Estimates, from a fitted model

Columns: ML-estimated Knoop hardness [GPa]; ML-estimated volume per atom [Å^3]
Sr2ErSe2 = 1.80 30
Fe$_{0.98}$Te$_{0.73}$Se$_{0.27}$ = 1.92 21
EuAgBS$_{3}$ = 2.23 21
Mn3O = 6.8 11.9
NbCl$_{3}$O$_{13}$ = 1.64 14.5
PrMo$_{2}$Si$_{2}$Nb = 7.9 17.9
MgHo2C2 = 7.7 16.9
YbMg$_{2}$As$_{2}$ = 5.2 23
GaSb0.2As0.8 = 6.0 24
Hf$_{2}$PIrPd$_{5}$ (Fm$\bar{3}$m, no. 225) = 5.6 15.3
CdLi$_{2}$Si = 2.95 16.8
La$_{2}$Co$_{15.1}$Ti$_{1.9}$ = 4.90 13.9
Gd$_{3}$Lu$_{3}$CoGe$_{38}$ = 3.78 19.9
Ta2AlN = 5.5 13.6
NiRuTl$_{3}$ = 2.61 19.8
Dy5Si1.31Ge2.69 = 4.64 23
K$_{3}$Al$_{5}$Cu$_{2}$S$_{10}$ = 2.44 23
Ca$_{5}$Al$_{2}$P$_{5}$ClO$_{20}$ = 5.5 12.8
CuNd0.03La0.97O2.012 = 4.21 17.9
Sc$_{0.91}$Yb$_{0.09}$BO$_{3}$ = 8.1 10.4
Nb$_{3.79}$Ge$_{0.21}$ = 3.21 17.8
Hg$_{2}$GeS$_{4}$ = 1.47 23
Si$_{3}$N$_{5}$ = 38.2 8.8
H$_{2}$S$_{15}$Ti$_{2}$V$_{4}$ = 1.97 21
Ta$_{0.98}$Re$_{0.02}$ = 1.56 18.0
Ce$_{2}$Hf$_{3}$In$_{8}$PdW$_{6}$ = 4.63 20
PtSn0.8415In0.0085Sb0.12Bi0.035 = 5.9 19.7
Ni$_{3}$PO$_{4}$ = 7.7 10.5
EuTi$_{2}$Te$_{2}$N$_{2}$ = 4.72 19.2
NiSbPt = 3.86 15.9
AsSe$_{3}$ (P2$_{1}$/m, no. 11) = 0.53 27
HfNbGd = 2.01 24